Machine-learning estimates, not calculations

According to ML-predicted HSE06, La on Zr's site next to Li on Zr's site in HfZrO4 (space group Pc) (an ordered alloy) has a binding energy (positive if they attract) (La_Zr(-1) + Li_Zr(0) → La_Zr–Li_Zr(-1)) of 0.99 eV. At the ML-estimated HSE06 level, the Mn_Ga-C_i pair in wurtzite GaN shows a binding energy for E_F pinned at the conduction band's bottom of 0.72 eV. According to surrogate HSE06, the first-neighbour pair formed by an empty O lattice site and Si substituting for O in m-HfO2 has an energy gain upon Si_O(+4) + v_O(+2) → Si_O–v_O(+6) of -0.51 eV. According to surrogate HSE06, a complex of C occupying one O site and P at a site normally held by Zr at nearest-neighbour separation in baddeleyite (ZrO2) has an energy released by the reaction C_O(-2) + P_Zr(-1) → C_O–P_Zr(-3) of 0.73 eV. According to estimated HSE06, Ca in place of one Si atom paired with Na on the Si site in alpha-quartz SiO2 (space group P3221) has a charge-neutral pair binding energy of 1.76 eV. According to surrogate HSE06, the B_Si-Sn_C pair in 4H-SiC has a binding energy (positive if they attract) (between neutral defects) of 2.58 eV. According to surrogate HSE06, substitutional La on the Al sublattice next to Li replacing an Al atom in alpha-Al2O3 has a E_B (neutral) of 1.46 eV.